Predictions of a model fitted to DFT for known or invented materials:

With ML-r²SCAN+rVV10, we obtain for HfV11Te6Se12S6 [Cm] an interband ε2 (1 eV) of 13. With ML-r²SCAN with spin–orbit coupling, we obtain for GdSbO4 [C2/c] a conduction spin splitting coefficient α of 0.000 eV Å. Calculations on Ba₄CuGdO₁₂W₂ [P4/mmm] with ML-r²SCAN yield a hole density of states mass of 4 m_e. With ML-r²SCAN shifted to the HSE06 gap, we obtain for BaO₈S₂Sr [R3̄] a refractive index at 589 nm of 1.6.